Output of a DFT surrogate for materials that may not exist (not first-principles results):

Compound  Functional  Remark  Conduction band step from GaSb to In0.125Al0.875As0.5625Sb0.4375 [eV]
GaSb/In0.125Al0.875As0.5625Sb0.4375, coherently strained to (001)-oriented InP  ML-HSE06+SOC  this method failed a lab check  0.00